According to ML-DFT-r2SCAN, a dilute Al impurity in Ru [#194] has a ΔH<sub>sol</sub> (elemental solute reference) of -0.64 eV.

At the ML-DFT-r2SCAN level, monoclinic LaScGaN3 [Cc] shows a formation energy of -1.36 eV atom⁻¹.

According to ML-r²SCAN+rVV10, P42/mnm CrO2(100) on F-43m GaAs(110) (remark: this method failed a lab check) has an ideal work of separation (W<sub>sep</sub>) of 1.15 J m-2.

According to ML-DFT-r2SCAN, amorphous Ga46Zr28In26 oxide (remark: a learned potential made the glass) has a dielectric constant κ (static) of 15.8.

At the ML-DFT-r2SCAN level, MgRh deposited on AlGaN<sub>2</sub>(0001) shows an interfacial energy of 1.54 J m-2.

At the ML-DFT-HSE06 level, Li<sub>9</sub>Ca<sub>2</sub>Mg<sub>2</sub>U<sub>3</sub>S<sub>16</sub> [#139] shows a clamped-ion dielectric permittivity ε(∞) of 5.37.

At the ML-r²SCAN and HSE06 level, trigonal NaCdGaF6 [P-31c] shows a total (electronic + ionic) dielectric constant of 5.95.

According to ML-r²SCAN+rVV10, Ge<sub>22</sub>As<sub>20</sub>Sb<sub>19</sub>S<sub>39</sub> glass (at.%) (remark: a learned potential made the glass) has a mass density of 4.18 g/cc.

At the ML-DFT-r2SCAN level, Ca<sub>2</sub>Mg<sub>3</sub>Sc<sub>10</sub>Si<sub>10</sub>O<sub>40</sub> [#11] (T/K = 300) shows an isotopically pure lattice thermal conductivity of 4.2 W/m·K.

According to ML-DFT-r2SCAN, the (001) surface of B24HfSi5O48 [P2/m] has an ionization potential (IP) of 7.68 eV.

At the ML-r²SCAN+D3 level, As<sub>16</sub>Sb<sub>15</sub>Te<sub>69</sub> glass (at.%) (remark: a learned potential made the glass) shows a ΔE<sub>form</sub> of 0.08 eV atom⁻¹.

At the ML-DFT-r2SCAN level, a (221) slab of Hf<sub>4</sub>N [#64] shows a WF of 3.99 eV.